ML estimates for possibly hypothetical materials (not calculations)

When orthorhombic LaPu₂Te₄ (Cmcm) is calculated with ML-r2SCAN+rVV10, the formation energy from the elements is -1.6 eV/atom. We ran ML-r2SCAN on Na5BaH7 (Cmcm) and found that its formation energy from the elements is -0.3 eV/atom. We ran ML-r2SCAN on Sc3Ga2 (I4/mcm) and found that its formation energy from the elements is -0.6 eV/atom. We ran ML-r2SCAN on rhombohedral CoSn₂FeO₆ (R3) and found that its formation energy from the elements is -1.6 eV/atom. When trigonal ZnSc₂Mo₃N₆ (P3m1) is calculated with ML-r2SCAN+rVV10, the formation energy from the elements is -1.1 eV/atom. We ran ML-r2SCAN on monoclinic Ag₅Se₄Al (C2/m) and found that its formation energy from the elements is -0.3 eV/atom. We ran ML-r2SCAN on monoclinic Sr₂YBiSe₅ (C2) and found that its formation energy from the elements is -1.8 eV/atom. When monoclinic ordered Cs₀.₅K₀.₅SH (Pm) is calculated with ML-r2SCAN+rVV10, the formation energy from the elements is -0.9 eV/atom.